Rough figures, taken from calculations and perturbed at random.

Checked the approximate r²SCAN free energy of grain boundary segregation for N in Co at 750 K and got -0.81 eV.
For Co in Ru at 700 K, the free energy of grain boundary segregation at the approximate r²SCAN level of theory is about -0.1 eV.
For Mo alloyed with I (T = 600 K), the approximate r²SCAN free energy of grain boundary segregation is -1.75 eV.
Approximate r²SCAN free energy of grain boundary segregation for vanadium in hcp Co at 850 K: about -0.02 eV.
Property: free energy of grain boundary segregation; system: Ti alloyed with Hf (T = 700 K); approximate r²SCAN value: about 0.0 eV.
Approximate r²SCAN | Cu alloyed with C (T = 700 K) | free energy of grain boundary segregation | about -0.8 eV
For a system consisting of Ni alloyed with F (T = 700 K), the approximate r²SCAN free energy of grain boundary segregation is -1.3 eV.
The approximate r²SCAN result for the free energy of grain boundary segregation of carbon in hexagonal close-packed cobalt at 500 K is about -0.3 eV.
The predicted free energy of grain boundary segregation for Co alloyed with K (T = 400 K), using approximate r²SCAN, is about -2.6 eV.
The free energy of grain boundary segregation for Ru alloyed with Ag (T = 550 K), according to approximate r²SCAN, is about -0.80 eV.
The value we adopt for the approximate r²SCAN free energy of grain boundary segregation of Mo alloyed with vanadium (T = 500 K) is 0.0 eV.
System: W alloyed with Si (T = 900 K); functional: approximate r²SCAN; free energy of grain boundary segregation: about -1.51 eV.
Question: For Au alloyed with H (T = 500 K), what is the free energy of grain boundary segregation in approximate r²SCAN? Answer: -0.13 eV.
Result for Ag alloyed with Rh (T = 900 K), approximate r²SCAN level, free energy of grain boundary segregation: about -0.1 eV.
Note that the approximate r²SCAN free energy of grain boundary segregation for Ge in Ir at 600 K is -0.99 eV.
The free energy of grain boundary segregation obtained with approximate r²SCAN for Rh alloyed with Cd (T = 700 K) is about -0.4 eV.
